Estimated by a model fitted to DFT

Task: estimate the surrogate HSE06 result for In on Ga's site next to a vacancy of N in wurtzite GaN.
Answer: binding energy when E_F lies at mid-gap 0.57 eV

Task: estimate the ML-predicted HSE06 result for the nearest-neighbour configuration of Ta at a site normally held by In and the Ca-on-In substitution in bixbyite In2O3 (remark: shallow levels aren't counted).
Answer: transition level above valence band (+2/+1) 0.04 eV